Machine-learning estimates for possibly hypothetical materials (not simulated directly)

| formula | space group | system | functional | remark | result |
|---|---|---|---|---|---|
| Mo3Sc/amorphous Al2O3 | - | - | ML-r²SCAN | a learned potential made the glass | unrelaxed W_sep 3.25 J/m² |
| AuThN | P4/nmm, no. 129 | - | ML-r²SCAN | - | incompressibility 102 GPa |
| Ba7MgRu16O48 | P31m | - | ML-r²SCAN | - | hole eff. mass 9.6 m0 |
| β-AlIn0.25Ga0.75O3/β-Al1.5In0.5O3 on β-Al0.25In0.25Ga1.5O3(001) | - | - | an ML model of a dielectric-dependent hybrid + SOC | this method failed a lab check | band offset CBM(second layer) − CBM(first layer) 0.28 eV |
| MgNi21Ge3B3Ru | Fm-3m | (331) surface | ML-RPBE | - | hydrogen adsorption energy calculated with the RPBE functional -0.63 eV |
| YTa6Co2Rh5 | C2/m, no. 12 | - | ML-PBEsol + SOC | - | intrinsic resistivity at 300 K 90 micro-ohm cm |
| IrGeNb(110) surface | Pmn2_1, no. 31 | - | an ML model of the study of adsorption in HSE06+D4 (starting from r²SCAN's structures) | - | ΔE_S* (HSE06+D4) -2.39 eV |
| ordered Zr0.25Ti0.75C(111) surface | Pm-3m, no. 221 | - | ML-r²SCAN | - | surface energy σ 2.89 J/m² |
| aluminum containing dissolved hydrogen at 750 kelvin | - | - | ML-r²SCAN | - | free energy of grain boundary segregation -0.18 eV |
| MgBeSn2As4 | I-4, no. 82 | Ho-for-Mg substitution (Ho_{Mg}) | ML-HSE06 | further charges may be stable; 4f levels left out | (+1/0) CTL above the VBM 1.27 eV |
| glassy Ge16S60Se24 | - | - | ML-HSE06 | a learned potential made the glass | estimated bandgap without tail states 2.89 eV |
| C2H6NiO6S | Fddd, no. 70 | - | ML-r²SCAN+U+rVV10 | - | hole eff. mass 7.2 m0 |
| BeHfN2 | P3m1, no. 156 | neutral N vacancy (V_{N}), N-rich chemical potentials | ML-r²SCAN | - | ΔE_f 4.22 eV |
| Dy4SnTe3 | I4/mmm, no. 139 | - | ML-r²SCAN+D4 | 4f levels left out | estimated electronic band gap 0.00 eV |
| wurtzite-kesterite Cu2ZnGeS4(010) surface | - | - | ML-RPBE | - | hydrogen adsorption energy calculated with the RPBE functional 0.80 eV |
| In4Te3S | Pmma | (001) surface | ML-r²SCAN | - | ionization potential (IP) 5.13 eV |
| BaLiCdAg4P13(100) surface | Cmcm, no. 63 | - | ML-r²SCAN+rVV10 | - | surface energy σ 0.74 J/m² |
| amorphous Ge8Sb8S84 | - | - | ML-r²SCAN+rVV10 | a learned potential made the glass | modulus of elasticity 11.9 GPa |
| MgRuB4(010) surface | Pbam, no. 55 | - | an ML model of the study of adsorption in HSE06 (starting from r²SCAN+rVV10's structures) | - | DFT-HSE06 adsorption energy of atomic sulfur -2.18 eV |
| Ba2Zn2As3 | C2/m, no. 12 | - | ML-HSE06 | - | estimated electronic band gap 0.47 eV |
| Sr3FeScO6(0001) surface | R-3c, no. 167 | - | an ML model of the study of adsorption in HSE06+D4 (starting from r²SCAN's structures) | - | NH3 adsorption energy (HSE06+D4) -1.28 eV |
| Na2CdGeO4 | Pc, no. 7 | - | ML-r²SCAN | - | r2SCAN electronic dielectric constant 2.97 |
| Be2Ta2O7(010) surface | Cmcm, no. 63 | from the bulk band edges | ML-r²SCAN | - | ionization potential (IP) 7.62 eV |
| LaIn2Au3 | P6/mmm, no. 191 | - | ML-HSE06 | - | estimated electronic band gap 0.00 eV |